Approximate values from a learned model for possibly hypothetical materials:

S₉Sc₄Sr₃Te₂ (space group P3₁), substitutional palladium on the scandium site by ML-HSE06 (remark: further charges may be stable) => transition level above valence band (0/-1) 0.28 eV
AgCuRb₂S₄ (space group I-4), copper on the rubidium site by ML-r2SCAN with HSE06 band edges (remark: further charges may be stable) => transition level above valence band (0/-1) 1.18 eV
CuFSeSr (space group P4/nmm), substitutional sulfur on the fluorine site by ML-HSE06 (remark: further charges may be stable) => transition level above valence band (0/-1) 0.04 eV
CuIn3P2Se2 (space group P-4m2), Cu vacancy by ML-DD-RSH-CAM (remark: further charges may be stable) => transition level above valence band (0/-1) 0.03 eV
AgP₂S₆Sc (space group P-31c), phosphorus vacancy by ML-r2SCAN+rVV10 with HSE06 band edges (remark: further charges may be stable) => transition level above valence band (0/-1) 1.56 eV
Cu₂In₂STe₃ (space group C2), indium vacancy by ML-r2SCAN+rVV10 with HSE06 band edges (remark: further charges may be stable) => transition level above valence band (0/-1) 0.04 eV
AcInO₃ (space group P6₃cm), oxygen self-interstitial by ML-r2SCAN with HSE06 band edges (remark: further charges may be stable) => transition level above valence band (0/-1) 2.02 eV
Ag₃F₁₇La₂Mg₆OPo (space group R-3m), oxygen vacancy by ML-HSE06 (remark: further charges may be stable) => transition level above valence band (0/-1) 2.28 eV
BaF₂O₇Si₂Y₂ (space group P-1), substitutional nitrogen on the oxygen site by ML-HSE06 (remark: further charges may be stable) => transition level above valence band (0/-1) 2.41 eV
CaIn2O4 (space group Pnma), Ca vacancy by ML-r2SCAN with HSE06 band edges (remark: further charges may be stable) => transition level above valence band (0/-1) 0.99 eV
Cu₂HgSiTe₄ (space group Pmn2₁), copper vacancy by ML-HSE06 (remark: further charges may be stable) => transition level above valence band (0/-1) 0.02 eV
ordered ZnTe₀.₅S₀.₅ (space group Cm), substitutional chromium on the zinc site by ML-HSE06 (remark: further charges may be stable) => transition level above valence band (0/-1) 1.52 eV
Ca₂Na₃NbO₆ (space group Fddd), substitutional vanadium on the oxygen site by ML-DD-RSH-CAM (remark: further charges may be stable) => transition level above valence band (0/-1) 5.26 eV
dolomite-type B₂CaO₆Sn, substitutional germanium on the boron site by ML-r2SCAN with HSE06 band edges (remark: further charges may be stable) => transition level above valence band (0/-1) 4.41 eV
Cl₃NbSe (space group P2/c), hydrogen interstitial defect by ML-DD-RSH-CAM (remark: further charges may be stable) => transition level above valence band (0/-1) 1.84 eV
BeLi₆O₄ (space group C2/c), beryllium on the lithium site by ML-r2SCAN with HSE06 band edges (remark: further charges may be stable) => transition level above valence band (0/-1) 6.27 eV
ZnAl2Te4 (space group I-4), Mg on Zn's site by ML-r2SCAN+rVV10 with HSE06 band edges (remark: further charges may be stable) => transition level above valence band (0/-1) 2.46 eV
SiIrS (space group P21), F on S's site by ML-r2SCAN with HSE06 band edges (remark: further charges may be stable) => transition level above valence band (0/-1) 1.21 eV
KO₈S₂Sc (space group P-3m1), potassium vacancy by ML-HSE06 (remark: further charges may be stable) => transition level above valence band (0/-1) 0.59 eV
YVO4 (space group Cmcm), Eu on Y's site by ML-r2SCAN with HSE06 band edges (remark: further charges may be stable) => transition level above valence band (0/-1) 3.76 eV
rhodium diarsenide (RhAs₂) (space group P2₁/c), arsenic vacancy by ML-HSE06 (remark: further charges may be stable) => transition level above valence band (0/-1) 0.32 eV
calcium metavanadate (CaV₂O₆) (space group C2/m), substitutional aluminum on the vanadium site by ML-r2SCAN with HSE06 band edges (remark: further charges may be stable) => transition level above valence band (0/-1) 2.34 eV
GaInS₃ (space group Cmc2₁), substitutional tin on the indium site by ML-r2SCAN+rVV10 with HSE06 band edges (remark: further charges may be stable) => transition level above valence band (0/-1) 2.09 eV
Al₄CdP₄Po (space group R3m), phosphorus vacancy by ML-r2SCAN with HSE06 band edges (remark: further charges may be stable) => transition level above valence band (0/-1) 0.68 eV
Co3NbO4 (space group P-43m), N on O's site by ML-HSE06 (remark: further charges may be stable) => transition level above valence band (0/-1) 0.64 eV
ordered Zr₀.₇₅Ti₀.₂₅O₂ (space group I-42m), hydrogen interstitial defect by ML-DD-RSH-CAM (remark: further charges may be stable) => transition level above valence band (0/-1) 5.04 eV
AgMg2InSe4 (space group I-42m), Mg on In's site by ML-r2SCAN+rVV10 with HSE06 band edges (remark: further charges may be stable) => transition level above valence band (0/-1) 0.42 eV
InAl2P3 (space group Cc), Co on In's site by ML-r2SCAN with HSE06 band edges (remark: further charges may be stable) => transition level above valence band (0/-1) 0.65 eV
strontium orthogermanate (Sr₂GeO₄) (space group Pna2₁), substitutional aluminum on the germanium site by ML-r2SCAN with HSE06 band edges (remark: further charges may be stable) => transition level above valence band (0/-1) 1.52 eV
ZnS (space group P63mc), S on Zn's site by ML-r2SCAN+rVV10 with HSE06 band edges (remark: further charges may be stable) => transition level above valence band (0/-1) 2.01 eV
CoP2 (space group P21/c), Ge on P's site by ML-HSE06 (remark: further charges may be stable) => transition level above valence band (0/-1) 0.06 eV
AsCdPSi (space group Cc), substitutional indium on the cadmium site by ML-DD-RSH-CAM (remark: further charges may be stable) => transition level above valence band (0/-1) 1.90 eV